Estimated by a model fitted to DFT

Compound & Functional & Separation work [J m-2] \\
\hline
cubic ScPt3(100) on an orthorhombic TiGe2(111) substrate & surrogate r2SCAN+rVV10 & 3.4 \\